ML estimates for known or invented materials

At the ML-hybrid DFT (HSE06) level, GaZr$_6$Ir$_4$ (Cmcm) shows an estimated band gap of 0.0 eV.

At the ML-DFT (r2SCAN) level, Pb$_2$SrRuO$_6$ (I4/m) shows a ΔH$_f$ of -1.5 eV/atom.

According to ML-r²SCAN+rVV10, Ca$_3$La$_{18}$GeTe$_2$O$_{18}$ (C2/m) has a ΔH$_f$ of -2.9 eV/atom.

At the ML-hybrid DFT (HSE06) level, the (001) surface of CaZrV2O8 (I-4m2) (from the bulk band edges) shows an E$_{vac}$ − E$_{VBM}$ of 8.7 eV.

At the ML-DFT (r2SCAN) level, a-BiSiLaO$_x$ (Bi:Si:La = 70:23:7) (remark: a learned potential made the glass) shows an ε(0) of 22.

At the ML-DFT (r2SCAN) level, a (031) slab of LaMg$_4$Zn$_2$ (Pnnm) shows an electron work function of 3.5 eV.

At the ML-r²SCAN+rVV10 level, N$_5$H$_7$O$_2$Tl (Iba2) shows an electron effective mass m* of 1.9 m_0.

At the ML-DFT (r2SCAN) level, Ba$_2$Cu$_6$RhAu (Fm-3m) shows a compression modulus of 79 GPa.

According to ML-DFT (r2SCAN), an amorphous SiO$_2$–HfO$_2$ dielectric stack incorporating a layer of B–Nd–O with cation fractions of 75% B and 25% Nd (remark: a learned potential made the glass; this method failed a lab check; the HfO2 is largely crystalline) has a threshold voltage shift ΔV$_{th}$ of -0.31 V.

According to ML-r²SCAN+rVV10, a-HfLaSrO$_x$ (Hf:La:Sr = 42:40:18) (remark: a learned potential made the glass) has a density of 7.1 g/cm3.

At the ML-DFT (r2SCAN) level, crystalline Zr$_3$MoN$_4$ in contact with HfO$_2$ (remark: a learned potential made the glass) shows an unrelaxed work of adhesion of 2.3 J m⁻².

According to ML-r²SCAN with HSE06 band edges, a ZrNi$_2$Si$_2$/GaN(0001) Schottky junction (remark: this method failed a lab check) has an n-type Schottky barrier of 0.5 eV.